Learned estimates of DFT results for possibly hypothetical materials:

According to ML-r2SCAN, the ZnRhIn₂ (0001) surface (R3m) has a r²SCAN adsorption energy of CO of -0.63 eV.
At the ML-r2SCAN level, the (121) surface of Sc5MgAl6 (Immm) shows a r²SCAN adsorption energy of H₂O of -1.04 eV.
At the ML model of the study of adsorption in HSE06+D4 (starting from r2SCAN's structures) level, the NbTiCN (201) surface (Pmmn) shows a ΔE_ads of O (HSE06-D4) of -0.45 eV.
At the ML-r2SCAN level, the (100) surface of LaZrTaNiGe2Au (I-4m2) shows a meta-GGA (r2SCAN) adsorption energy for *H of -0.94 eV.
According to an ML model of the study of adsorption in HSE06+D4 (starting from r2SCAN's structures), the Sn₂ZrO₆ (110) surface (P4₂/mnm) has a ΔE_ads of H (HSE06-D4) of -1.17 eV.
According to ML-r2SCAN, the (112) surface of La2Ni4IrSn3 (P-4m2) has a meta-GGA (r2SCAN) adsorption energy for *O of -1.04 eV.
According to an ML model of the study of adsorption in HSE06 (starting from r2SCAN+rVV10's structures), the (30-32) surface of Li2Ag (P6/mmm) has a HSE06 ΔE_ads(O) of -1.79 eV.
According to an ML model of the study of adsorption in HSE06+D4 (starting from r2SCAN+rVV10's structures), the (100) surface of PdAsTe (C2/m) has a ΔE_ads of H (HSE06-D4) of 0.30 eV.
At the ML-RPBE level, the Ti₂SiC MAX phase (0001) surface shows a ΔE_H (RPBE) of -1.27 eV.
At the ML-RPBE level, the (103) surface of TiCo2Rh (P4/mmm) shows a ΔE_N (RPBE) of -1.01 eV.
According to an ML model of the study of adsorption in HSE06+D4 (starting from r2SCAN's structures), the Sn₃Sb₄ (0001) surface (R3̄m) has an energy of adsorption of CO from the D4-corrected HSE06 hybrid functional of -0.17 eV.
According to an ML model of the study of adsorption in HSE06 (starting from r2SCAN's structures), the Cu₄LaBa (102) surface (Pmmm) has an E_ads of HCOO (HSE06) of -3.03 eV.
According to an ML model of the study of adsorption in HSE06 (starting from r2SCAN's structures), the Fe₈Hf₃Ge (0001) surface (R3m) has a HSE06 ΔE_ads(O) of -1.53 eV.
At the ML-RPBE level, the PbCdMg₁₄ (0001) surface (P3̄m1) shows a ΔE_N (RPBE) of -0.53 eV.
At the ML model of the study of adsorption in HSE06+D4 (starting from r2SCAN's structures) level, the TcCoO₃ (101̄1) surface (R3̄) shows an energy of adsorption of OH from the D4-corrected HSE06 hybrid functional of -0.43 eV.
At the ML model of the study of adsorption in HSE06 (starting from r2SCAN's structures) level, the Ga₃CuAs₂Se₂ (114) surface (P4̄m2) shows an E_ads of CO (HSE06) of -0.47 eV.
At the ML model of the study of adsorption in HSE06 (starting from r2SCAN+rVV10's structures) level, the ordered MgSn₀.₅Si₀.₅P₂ (100) surface (I4̄) shows a HSE06 ΔE_ads(O) of -1.02 eV.
At the ML model of the study of adsorption in HSE06 (starting from r2SCAN's structures) level, the RhCuO₂ (011̄2) surface (R3̄m) shows an E_ads of CO (HSE06) of -1.81 eV.
According to an ML model of the study of adsorption in HSE06 (starting from r2SCAN's structures), the IrPd₂Te₆ (001) surface (C2/m) has an E_ads of CO (HSE06) of -0.41 eV.
According to ML-r2SCAN, the CoTiB₄ (210) surface (Pbam) has a meta-GGA (r2SCAN) adsorption energy for *H of -0.77 eV.
According to ML-RPBE, the Ag₂Hf (111) surface (Fd3̄m) has a ΔE_O (RPBE) of -2.21 eV.
At the ML-RPBE level, the InNdTe₃ (010) surface (Cmc2₁) shows a ΔE_H (RPBE) of 1.31 eV.
At the ML-RPBE level, the NiGa₂V₁₈Sb₃ (100) surface (P2₁) shows a ΔE_H (RPBE) of -0.90 eV.
At the ML model of the study of adsorption in HSE06+D4 (starting from r2SCAN's structures) level, the GeZnSnIrSbO₈ (101) surface (P2₁) shows an energy of adsorption of OH from the D4-corrected HSE06 hybrid functional of -0.27 eV.
At the ML model of the study of adsorption in HSE06+D4 (starting from r2SCAN's structures) level, the Al₂GeSe (110) surface (I4̄2d) shows a ΔE_ads of O (HSE06-D4) of -0.82 eV.
According to ML-r2SCAN, the Pt₅Pd₄ (301) surface (I4/mmm) has a meta-GGA (r2SCAN) adsorption energy for *H of -0.68 eV.
At the ML-RPBE level, the (001) surface of Pr2FeRhSi2 (P-4m2) shows a CO adsorption energy (RPBE) of -1.02 eV.
According to an ML model of the study of adsorption in HSE06 (starting from r2SCAN's structures), the (211) surface of Sc4CoSi (P4/mcc) has a HSE06 ΔE_ads(O) of -3.57 eV.
According to ML-RPBE, the Au₆Co₇ (0001) surface (R3̄m) has a ΔE_S (RPBE) of 0.10 eV.
At the ML-RPBE level, the Ti₃YN₂ (101̄0) surface (P6₃/mmc) shows a CH₃ adsorption energy (RPBE) of -0.16 eV.
According to ML-RPBE, the (102) surface of MgAl2SiN4 (I-42m) has a ΔE_H (RPBE) of -0.25 eV.
At the ML model of the study of adsorption in HSE06+D4 (starting from r2SCAN's structures) level, the Ga₃ZrLa₃ (010) surface (C2/m) shows an energy of adsorption of H₂O from the D4-corrected HSE06 hybrid functional of -0.94 eV.